Approximate values from a learned model for materials that may not exist (not first-principles results):

ML-DFT-r2SCAN run on YbAc2O4Br [P4/mmm, No. 123] finished: ω_max = 589 cm⁻¹